Estimates, from a fitted model

# ML-estimated bandgap [eV]; ML-estimated Debye characteristic temperature [kelvin]
KBr0.05I0.95 5.98, 130
LuSCl0.5I0.5 3.58, 180
In3CuTe4 0.86, 180
Cu5.1Zn0.9Ge6O24H12 3.51, 420
B0.95Sn0.05P (F-43m, #216) 1.91, 860
Na3Pr3H2RuO9 1.60, 360
As1.97P0.03Pb2O5 (P21/c, #14) 3.22, 210
BaNd2Sc0.05ZnS4.95 2.54, 280
MnGe4H4SN2 2.03, 280
CsPrGeS4 3.29, 200
K2NaNdCl6 6.13, 210
Sc0.88In0.12N 1.62, 760
CsPO2 5.16, 190
CdSiN2 3.15, 560
ScBiSSeO 0.62, 230
AgBi0.9Ge0.1P2S6 1.71, 220